Within ML-DFT-r2SCAN, Ca1 Sr2 Zn1 in P4mm, No. 99 is found to have a bare plasma frequency ω_pl of 3.45 eV. Within ML-r2SCAN+U, Ag2 Mg1 O4 Te1 in P2/c, No. 13 (remark: without LO-TO splitting) is found to have an ω_max(Γ) of 662 cm-1. The (310) surface of Ti2As in Pbcn was studied in ML-DFT-r2SCAN, where its E_surf equals 1.79 J m⁻². Within ML-r2SCAN+rVV10, C13H17N3OS in P-1, No. 2 is found to have a m_e* of 5.9 mₑ. The (211) surface of NbSn2 in I4/mcm was studied in ML-DFT-r2SCAN, where its E_surf equals 1.13 J m⁻². Within ML-r2SCAN+U+rVV10, I5 V1 Y1 in P2/c, No. 13 is found to have a shear elastic modulus of 8.0 GPa. Within an ML model of a learned potential, amorphous As65Se16Te19 is found to have a density of 4.78 g/cm^3. Within ML-r2SCAN with HSE06 band edges, the Ca vacancy in Ba1 Be1 Ca2 Cr2 O10 in P2/c, No. 13 (remark: further charges may be stable) is found to have a donor level (0/+1) above E_v of 1.08 eV. Within ML-r2SCAN+rVV10, amorphous As27S24Se49 (remark: a learned potential made the glass) is found to have a density of 3.85 g/cm^3. Within ML-r2SCAN+rVV10, amorphous Si0.63B0.21Ti0.16O0.928N0.645 (remark: a learned potential made the glass) is found to have a density of 2.71 g/cm^3. Ir3 Sr7 in Im-3m, No. 229 was studied in ML-DFT-r2SCAN, where its predicted E_gap equals 0.00 eV. KAu4In6 in P-6m2 was studied in ML-DFT-r2SCAN, where its bare plasma frequency ω_pl equals 5.08 eV. Cl2 Mg1 Se2 Sn2(111) surface in C2/m, No. 12 was studied in ML-r2SCAN+rVV10, where its E_surf equals 0.29 J m⁻². Within ML-DFT-r2SCAN, As2 Ba1 Ga2 in P2/c, No. 13 is found to have a r2SCAN-calculated ε_inf of 12.3. Within an ML model of a dielectric-dependent hybrid + SOC, β-Al1.25Ga0.75O3/β-Al0.75Ga1.25O3 on β-Ga2O3(001) (remark: this method failed a lab check) is found to have a barrier height for electrons going from the first layer to the second layer of -0.47 eV. Co13 Mg3 Mn2 Sc10 in P42/mcm, No. 132 was studied in ML-r2SCAN, quasi-harmonic to first order, where its r2SCAN-calculated average linear thermal expansivity at room temperature equals 11.8 ppm/°C. amorphous 74.2SiO2–15.7Y2O3–10.1Al2O3 (mol%) was studied in ML-DFT-r2SCAN (remark: a learned potential made the glass), where its E_form equals -3.17 eV atom⁻¹. Within ML-RPBE, N5 Zr4(110) surface in I4/m, No. 87 is found to have an energy of nitrogen adsorption with the revised Perdew–Burke–Ernzerhof (RPBE) functional of 0.67 eV. Within ML-DFT-r2SCAN, a-SiO2/(Sr,Zr)O_x/a-HfO2 (Sr:Zr = 50:50 in the interlayer) (remark: a learned potential made the glass; this method failed a lab check; the HfO2 is largely crystalline) is found to have a threshold voltage shift ΔV_th of -0.695 V. the Rh(100)/1L-HfS2 junction was studied in ML-r2SCAN+rVV10 with HSE06 band edges (remark: this method failed a lab check), where its electron injection barrier equals 0.60 eV. Within ML-r2SCAN+rVV10, amorphous Ge10Te63S27 (remark: a learned potential made the glass) is found to have an E_form of 0.02 eV atom⁻¹. Co1 Ge2 Pr1(001) surface in Cmcm, No. 63 was studied in ML-DFT-r2SCAN, where its work function Φ equals 3.95 eV. Within ML-DFT-r2SCAN, Dy3 N1 S3 in Pnma, No. 62 is found to have an incompressibility of 77 GPa. Within ML-DFT-r2SCAN, Cl11 Cu6 Li1 Na4 in C2/c, No. 15 is found to have a predicted E_gap of 2.29 eV. In2 Ir1 O5(111) surface in P2/m, No. 10 was studied in an ML model of the study of adsorption in HSE06 (starting from r2SCAN's structures), where its E_ads of CH3 (HSE06) equals -0.27 eV. Within ML-r2SCAN with HSE06 band edges, F substituting for Se in Fe1 Se2 in Pnnm, No. 58 (in the growth that favours it most) (remark: further charges may be stable) is found to have a ΔH_f (E_F = E_VBM + E_g/2) of 2.37 eV. Within ML-r2SCAN+rVV10, Al3 As1 Te3 in Pmn21, No. 31 is found to have a predicted E_gap of 0.98 eV. Tb4Sb2Pb4O15 in P4/nmm was studied in ML-r2SCANh, where its static dielectric constant κ equals 28.3. Within ML-r2SCAN+rVV10, amorphous 67.7HfO2–24.7SiO2–5.4Nb2O5–2.2Ta2O5 (mol%) (remark: a learned potential made the glass) is found to have an E_form of -3.41 eV atom⁻¹. Mg and Fe on each other's sites in Mg2FePbS4 in I-42m (charge: 0) was studied in ML-DFT-r2SCAN, where its E_f (close antisite pair) equals 0.05 eV. Ac3 Au1 Se7 Si1(0001) surface in P63, No. 173 (from the bulk band edges) was studied in ML-r2SCAN+rVV10, where its ionization energy equals 5.28 eV. Within ML-r2SCAN+U, Fe2 In1 O16 Sc1 V4(11-20) surface in R3m, No. 160 (from the bulk band edges) is found to have an ionization energy of 8.53 eV.